# Output of a DFT surrogate (not first-principles results)

When C2H7N3O (P21/c) is calculated with ML-r2SCAN+rVV10 shifted to the HSE06 gap, the absorption threshold for vertical transitions at α = 1 μm⁻¹ is 6.46 eV.

When B1 Ca1 N3 Sr2 (P4/mmm) is calculated with ML-r2SCAN shifted to the HSE06 gap, the absorption threshold for vertical transitions at α = 1 μm⁻¹ is 2.16 eV.